crystal	symmetry	case	method	remark	result
monoclinic Mn₇Ti₃O₂₀	Cm, #8	-	ML-r2SCAN	-	K_0 151 GPa
orthorhombic PrRbFeF₆	Pnma, #62	-	ML-r2SCAN+U	-	hole effective mass m_h* 48 m_e
monoclinic Ag₈BiRh₇S₁₆(100) slab	Cm, #8	-	ML-RPBE	-	RPBE adsorption energy of H -0.22 eV
monoclinic Al₅Ga₃B₂C₅O₅	C2/c, #15	Si atom occupying a Ga lattice site	ML-r2SCAN with HSE06 band edges	further charges may be stable	(0/+) defect level above the top of the valence band 2.72 eV
ML PtSe₂/TiTe₂ interface	-	-	ML-r2SCAN+rVV10 with HSE06 band edges	this method failed a lab check	n-type Schottky barrier 0.89 eV
CoPt3V2(PO4)6	P1	-	ML-HSE06	-	predicted band gap 1.85 eV
orthorhombic MnNi₄Pd₅	Pmmm, #47	-	ML-r2SCAN	-	ω_p 5.42 eV
amorphous Si83Sr8P6Co3 oxide	-	-	ML-r2SCAN+rVV10	a learned potential made the glass	formation energy relative to the pure elements -2.95 eV per atom
monoclinic BeCu₂SiTeS₃	Cm, #8	-	ML-r2SCAN	-	average lattice thermal conductivity κ_L at 300 K without isotope scattering (Boltzmann transport equation, r2SCAN) 6.9 W/(m·K)
MoIr–a-Al₂O₃ interface	-	-	ML-r2SCAN	a learned potential made the glass; this method failed a lab check	Φ_m,eff 4.41 eV
Ta-ended Ta₂N(0001)–Pb(001) interface	-	-	ML-r2SCAN+rVV10	this method failed a lab check	interface separation energy 2.61 J/m^2
LaScO₃(100)–Ga(010) interface	-	-	ML-r2SCAN+rVV10 with HSE06 band edges	-	n-type Schottky barrier 2.13 eV
orthorhombic BiP₂O₆F	Imma, #74	-	ML-r2SCAN	-	hole effective mass m_h* 2.28 m_e
monoclinic La₄Y₃Ti₂Mo₃O₂₂	C2/c, #15	-	ML-r2SCAN+U	-	electron effective mass m* 3.0 m_e
cubic Ba₂YbSbO₆	Fm3̄m, #225	300 K	ML-r2SCAN	-	k_L (no isotope scattering) 5.5 W/(m·K)
tetragonal Sr₂Pd₃GeBi₄	P4̄m2, #115	-	ML-r2SCAN	-	ω_p 3.67 eV
In₀.₁₂₅Al₀.₆₈₇₅Ga₀.₁₈₇₅N–Al₀.₈₁₂₅In₀.₁₈₇₅N heterointerface grown on ZnO(0001)	-	-	ML-HSE06 with spin–orbit coupling	this method failed a lab check	conduction band offset ΔE_c (positive if lower in In₀.₁₂₅Al₀.₆₈₇₅Ga₀.₁₈₇₅N) -0.05 eV
orthorhombic La₂Ga₂S₃O₃	Cmmm, #65	-	ML-r2SCAN	-	enthalpy of formation -2.34 eV per atom
Ge₀.₄₀₆₂₅Si₀.₅₉₃₇₅–Ge₀.₆₈₇₅Si₀.₃₁₂₅ heterointerface grown on GaAs(110)	-	-	ML-HSE06 with spin–orbit coupling	this method failed a lab check	valence band offset ΔE_v (positive if lower in Si₀.₃₁₂₅Ge₀.₆₈₇₅) -0.16 eV
Li4Sc3SiBiS10	Pm	-	ML-r2SCAN+rVV10 and HSE06	-	static relative permittivity 18.5
Ag₀.₅K₀.₅NbO₃–CaHfO₃ heterointerface grown on NdGaO₃(001)	-	-	an ML model of a dielectric-dependent hybrid with spin–orbit coupling	this method failed a lab check	conduction band offset ΔE_c (positive if lower in K₀.₅Ag₀.₅NbO₃) 3.38 eV
largely disordered Al₃Mo–a-Al₂O₃ interface, with 4.5 O/nm² at the interface	-	-	ML-r2SCAN	a learned potential made the glass	work of adhesion W_ad for rigid separation 2.25 J/m^2
ML GeS/Zr(0001) interface	-	-	ML-r2SCAN+rVV10	-	work of adhesion W_adh for rigid separation 5.23 J/m^2
amorphous Ta66Mo34 oxide	-	-	ML-r2SCAN+rVV10	a learned potential made the glass	formation energy relative to the pure elements -2.77 eV per atom
cubic Na₄NiGe₄O₆	F4̄3m, #216	-	ML-r2SCAN	-	static relative permittivity 10.9
MgRhIrSi	F-43m	-	ML-r2SCAN	-	ω_p 4.41 eV
cubic LiBr	Fm3̄m, #225	-	ML-r2SCAN and r2SCAN+rVV10	-	high-frequency dielectric constant ε_∞ 3.25
rhombohedral SrCu₂Ga(202̄5) slab	R3̄m, #166	-	ML-PBEsol	-	E_vac − E_F 3.23 eV
monoclinic Gd₁₂Ir₃Os	Cm, #8	-	ML-r2SCAN	-	bulk resistivity at room temperature 155 μΩ cm
TaPd2 on AlSb(001)	-	-	ML-r2SCAN with HSE06 band edges	this method failed a lab check	n-type Schottky barrier 0.99 eV
trigonal PtS₂(0001) on top of zircon-type YVO₄(110), coincidence cell 2	-	-	ML-r2SCAN+rVV10	this method failed a lab check	work of separation per unit area 0.29 J/m^2
amorphous Si₀.₄₅Nb₀.₄₄La₀.₀₆P₀.₀₅O₂.₂₁₅	-	-	ML-r2SCAN+rVV10	a learned potential made the glass	mass density (ρ) 3.40 g cm⁻³